1. SrRh2Se4 (Pmmn): ML-r2SCAN+rVV10 electron effective mass m* 0.56 m_0
2. amorphous Mo46Hf40Ti14 oxide: ML-r2SCAN+rVV10 (remark: a learned potential made the glass) volumetric mass density 6.22 g cm⁻³